Values estimated by a neural network.

FeBIr2Pt3S (Cc)
functional: ML-r2SCAN
imaginary dielectric function ε2 (interband only) at 5 eV: 8.35

LaRhSiN (P4/nmm)
functional: ML-r2SCAN
imaginary dielectric function ε2 (interband only) at 3 eV: 9.0